Surrogate-model predictions for possibly hypothetical materials (not first-principles results):

Compound, Method, Remark, CBM of the second layer relative to the first layer [eV]
"junction between Ba₀.₅Sr₀.₅TiO₃ and Ca₀.₅Pb₀.₅SnO₃, pseudomorphic on LaInO₃(001)", an ML model of a dielectric-dependent hybrid with spin–orbit coupling, this method failed a lab check, 0.30
"junction between Ba₀.₅Sr₀.₅Hf₀.₂₅Sn₀.₇₅O₃ and LaScO₃, pseudomorphic on KNbO₃(001)", an ML model of a dielectric-dependent hybrid with spin–orbit coupling, this method failed a lab check, 1.70
"junction between PbZrO₃ and LaScO₃, pseudomorphic on LaScO₃(001)", an ML model of a dielectric-dependent hybrid with spin–orbit coupling, this method failed a lab check, 1.96
"junction between SrZr₀.₂₅Ge₀.₇₅O₃ and KNbO₃, pseudomorphic on LSAT(001)", an ML model of a dielectric-dependent hybrid with spin–orbit coupling, this method failed a lab check, -1.92
"junction between SrZrO₃ and Y₀.₅Bi₀.₅ScO₃, pseudomorphic on Y₀.₅Bi₀.₅LuO₃(001)", an ML model of a dielectric-dependent hybrid with spin–orbit coupling, this method failed a lab check, -0.54
"junction between β-Al₀.₂₅In₀.₂₅Ga₁.₅O₃ and β-(In₀.₁₂₅Ga₀.₈₇₅)₂O₃, pseudomorphic on β-Al₀.₇₅Ga₁.₂₅O₃(2̄01)", an ML model of a dielectric-dependent hybrid with spin–orbit coupling, this method failed a lab check, -0.16
"junction between SrSn₀.₂₅Ti₀.₇₅O₃ and LaAl₀.₂₅Sc₀.₇₅O₃, pseudomorphic on SrTiO₃(001)", an ML model of a dielectric-dependent hybrid with spin–orbit coupling, this method failed a lab check, 2.62
KTaO3/SrHfO3 on BaSnO3(001), an ML model of a dielectric-dependent hybrid with spin–orbit coupling, this method failed a lab check, 2.40
"junction between AgNbO₃ and KNbO₃, pseudomorphic on KTaO₃(001)", an ML model of a dielectric-dependent hybrid with spin–orbit coupling, this method failed a lab check, -0.01
"junction between CaSnO₃ and BaZr₀.₂₅Ti₀.₇₅O₃, pseudomorphic on KTaO₃(001)", an ML model of a dielectric-dependent hybrid with spin–orbit coupling, this method failed a lab check, -0.61
"junction between Ba₀.₅Ca₀.₅TiO₃ and LaGaO₃, pseudomorphic on NdGaO₃(001)", an ML model of a dielectric-dependent hybrid with spin–orbit coupling, this method failed a lab check, 2.12
"junction between BaSn₀.₂₅Ti₀.₇₅O₃ and KNbO₃, pseudomorphic on NdScO₃(001)", an ML model of a dielectric-dependent hybrid with spin–orbit coupling, this method failed a lab check, -0.49
"junction between PbZr₀.₅Hf₀.₅O₃ and SrSnO₃, pseudomorphic on Ba₀.₅Sr₀.₅ZrO₃(001)", an ML model of a dielectric-dependent hybrid with spin–orbit coupling, this method failed a lab check, -0.82
"junction between Ba₀.₅Sr₀.₅HfO₃ and LaScO₃, pseudomorphic on BaSn₀.₅Ti₀.₅O₃(001)", an ML model of a dielectric-dependent hybrid with spin–orbit coupling, this method failed a lab check, 0.62
KTaO3/LaGa0.5Sc0.5O3 on Ba0.5Pb0.5Zr0.5Ge0.5O3(001), an ML model of a dielectric-dependent hybrid with spin–orbit coupling, this method failed a lab check, 2.76
"junction between β-(Al₀.₂₅Ga₀.₇₅)₂O₃ and β-Al₀.₅In₀.₂₅Ga₁.₂₅O₃, pseudomorphic on β-Al₀.₂₅Ga₁.₇₅O₃(010)", an ML model of a dielectric-dependent hybrid with spin–orbit coupling, this method failed a lab check, -0.28